Machine-learning estimates for possibly hypothetical materials (not simulated directly):

With ML-r2SCAN meta-GGA, we obtain for Al3As9P4O28 in R3m (absolute temperature 300 K) a heat-capacity-weighted anharmonic linewidth-to-frequency ratio in percent of 2.3.

Calculations on Pr on S's site in Ge3Ir2S3 in R-3 (in the growth that favours it most) with ML-r2SCAN with HSE06 band edges (remark: further charges may be stable) yield a defect formation energy ΔHD,q (q = +1, EF = EV) of 4.0 eV.

With ML-r2SCAN meta-GGA, we obtain for Mg3Ni5SnRh5 in P4mm a largest principal plasma frequency of 3.9 eV.

Calculations on In5Y11O24 in P1 with ML-r2SCAN meta-GGA yield a maximum longitudinal g coefficient of 12 mV m/N.

With ML-r2SCAN meta-GGA, we obtain for Y2Co2In in Cmmm a slope of ln(magnetic moment) vs. ln(volume) of 0.9.

Calculations on YMg2RhH8 in R3 with ML-r2SCAN shifted to the HSE06 gap yield a n⊥c (λ = 589 nm) of 2.9.

Calculations on the (201) surface of CrAsSe in P213 with ML-r2SCAN meta-GGA yield a direction-averaged surface stress (tensile positive) of 0.7 N/m.

Calculations on C14H10BrNS in P-1 with ML-r2SCAN meta-GGA yield a Debye temperature θD from the average phonon frequency of 2085 K.

With ML-r2SCAN+rVV10, we obtain for TmTl(100) (Pm-3m) on top of NbRu(111) (P4/mmm) a minimum distance across the interface d_min of 2.7 angstrom.

Calculations on Cd3Ca3(PO4)4 in C2/c with ML-r2SCAN meta-GGA yield a pressure derivative of the band gap of 53 meV/GPa.

Calculations on CoRu3 in P4_2/mnm with ML-r2SCAN meta-GGA yield a vibrational Helmholtz free energy at 298 K of -9 meV atom⁻¹.

Calculations on Si-site Mn (Mn_Si) in KSi2P3 in C2/c with ML-r2SCAN, against HSE06's band edges yield a depth of the defect's deepest level from the nearer band edge of 0.7 eV.